Estimates, from a fitted model

# ML-estimated electron affinity EA [electron-volts]; ML-estimated room-temperature thermal conductivity [W/(m K)]; ML-estimated Young's modulus [GPa]; ML-estimated microhardness [GPa]; ML-estimated bandgap [eV]
CsCdAgBr₄ (cesium cadmium silver bromide) 3.34, 0.314, 14.0, 0.55, 3.40
C3 Hg1 I3 N3 Rb1 2.55, 0.99, 12.5, 1.03, 3.68
Ti₀.₀₃₈₈I₀.₉₃₁₂S₂ 4.14, 1.51, 15.3, 0.87, 1.73
intermetallic CsCu 1.72, 4.07, 10.7, 0.62, 2.35
CsK₀.₂Na₁.₈Sb (cesium potassium sodium antimonide) (Fm3̄m) 1.48, 0.60, 21.7, 0.97, 0.85
BaFe2CuS4 4.01, 1.89, 55, 2.08, 0.83
Zn₂PPb₀.₃N₂.₇ 2.68, 3.86, 188, 10.2, 2.66
CsK₁.₉₈Rb₀.₀₂Sb (cesium potassium rubidium antimonide) 1.04, 0.60, 19.0, 0.60, 1.12
CaCd₁.₂Mn₀.₈Sb₂ (calcium cadmium manganese antimonide) (P3̄m1) 3.59, 1.81, 60, 2.31, 0.62
Ar0.92Zn0.08 0.68, 2.43, 7.1, 0.495, 10.89
Eu₀.₈Gd₀.₂O₀.₉₆ (europium gadolinium oxide) 1.76, 1.93, 144, 6.0, 0.81
Sc₆InAgTe₁₁ (scandium indium silver telluride) 4.47, 1.04, 51, 2.11, 0.47
CsDyCdS₃ (cesium dysprosium cadmium sulfide) (Cmcm) 1.58, 1.08, 44.4, 1.89, 3.20
K₈Eu₂Si₃ (potassium europium silicide) 1.73, 0.81, 16.5, 0.90, 0.74
Bi2 Br1 Cl4 Fe1 Te2 4.44, 0.53, 28.4, 0.97, 1.20
C2 Ca1 N4 Rb2 0.40, 2.11, 39.7, 2.31, 4.20